All results below come from a machine-learned surrogate that estimates what the named method would give; none is a calculation or measurement. Some random noise has been added.

Surrogate r2SCAN | the Cu_i defect placed at the V (bcc)-on-Si(110) interface (remark: an idealized interface) | interface segregation energy | about -1.4 eV
Entry for one Mo atom in an interstitial position where Hf (hcp) meets SiGe(001) (remark: an idealized interface): surrogate r2SCAN interface segregation energy = about -3.55 eV.
For reference, the surrogate r2SCAN bulk-to-interface transfer energy (dopant energy at the best interface site minus that in the semiconductor) for a single In atom replacing Si in the interfacial region of W/Si(001) (remark: an idealized interface) is -0.92 eV.
In the case of a single Fe interstitial at the boundary between Ge(111) and a film of Mo3Si (remark: an idealized interface), the energy of segregation (dopant at the optimal interface site minus dopant in the semiconductor) from surrogate r2SCAN is -3.38 eV.
